Predictions of a model fitted to DFT for materials that may not exist (not simulated directly)

When rhombohedral Zn₄CO (R3m) is calculated with ML-HSE, the estimated bandgap energy is 0.00 eV.
We ran ML-HSE on C6H18Cl4Al2Pb (P21/c) and found that its estimated bandgap energy is 5.05 eV.